crystal	symmetry	theory	remark	result
SiHfON glass (23.8 at.% Si, 14.6 at.% Hf, 30.8 at.% O and 30.8 at.% N)	-	ML-r2SCAN+rVV10	a learned potential made the glass	Young's modulus 150 GPa
BaAgZnSb$_2$	I$\bar{4}$m2	ML-HSE06	-	estimated band gap 0.00 eV
NaSmPdO$_3$	C2/m	ML-r2SCAN	-	hole mass 2.92 m_e
ZnSn$_2$O$_5$	Pmm2	ML-HSE06	-	electronic permittivity 3.75